Crystal, Functional, Remark, Valence offset (film less substrate) [eV]
gallium arsenide (110) covered by lead fluoride (111), ML-r2SCAN+rVV10 with HSE06 band edges, -, -3.32
hexagonal zinc sulfide (0001)A [4H polytype] covered by ruthenium diantimonide (010), ML-r2SCAN+rVV10 with HSE06 band edges, -, 1.29
Cu2CdGeTe4(110) covered by potassium telluride (110), ML-r2SCAN+rVV10 with HSE06 band edges, -, -0.81
C2/m PaOBr3(001) on Pm-3m BaZrO3(100), ML-r2SCAN+rVV10 with HSE06 band edges, -, -1.01
Fm-3m NaCl(100) on R-3m RbHoO2(0001), ML-r2SCAN+rVV10 with HSE06 band edges, 4f levels left out, -5.26
trigonal silicon disulfide (01-11) covered by barium zirconate (110), ML-r2SCAN+rVV10 with HSE06 band edges, -, -0.78
cubic lanthanum oxide (110) covered by lutetium stannate (110), ML-r2SCAN+rVV10 with HSE06 band edges, -, -0.64
magnesium antimonide (0001) covered by Ba5Nb4O15(0001), ML-r2SCAN+rVV10 with HSE06 band edges, -, -3.95
P-4m2 AlInP2(112) [zincblende (110)] on Pmn21 Cu2ZnSiS4(010), ML-r2SCAN+rVV10 with HSE06 band edges, -, 0.18
hexagonal zinc sulfide (0001)A [4H polytype] covered by barium germanate (001), ML-r2SCAN+rVV10 with HSE06 band edges, -, -1.50
Fm-3m NaH(100) on P-4m2 AlGaAs2(112) [zincblende (110)], ML-r2SCAN+rVV10 with HSE06 band edges, -, -1.80
barium metasilicate (001) covered by yttrium scandate (110), ML-r2SCAN+rVV10 with HSE06 band edges, -, 1.14